Machine-learning estimates, not calculations

| crystal | functional | remark | result |
|---|---|---|---|
| AgInSe2 (110) deposited on TiNiSn (110) | ML-r2SCAN+rVV10 | - | work of separation per unit area 2.01 J m-2 |
| InAs (110) deposited on Y3TaO7 (100) | ML-r2SCAN+rVV10 | - | work of separation per unit area 0.84 J m-2 |
| NaTaO3 (001)/Li (110) interface | ML-r2SCAN+rVV10 | this method failed a lab check: a work of adhesion's change between two substrates | interface separation energy 1.39 J m-2 |
| ThN (100) deposited on PtGeSe (010) | ML-r2SCAN+rVV10 | this method failed a lab check: work of separation | work of separation per unit area 2.14 J m-2 |